Neither calculated nor measured, every value below is a machine-learned model's estimate of what the named method would find. Some random noise has been added.

[ML-HSE] The binding energy (drop in energy from two distant neutral defects to one neutral pair) for a complex of an added vanadium atom on top of the layer and palladium occupying one W site at nearest-neighbour separation in ML WS2 is 5.7 eV.
Question: For As on Be's site next to Y on Be's site in wurtzite BeO (P63mc), what is the binding energy of the complex (positive if bound) for neutral defects in ML-HSE? Answer: 0.6 eV.
Result for vanadium on Cu's site next to interstitial Au in Cu2O (Pn-3m), ML-HSE level, binding energy (positive if they attract) (between neutral defects): 2.6 eV.
Result for ML MoTe2 containing an extra silver atom on the monolayer and the oxygen adatom as nearest neighbours, ML-HSE level, binding energy (drop in energy from two distant neutral defects to one neutral pair): 1.2 eV.
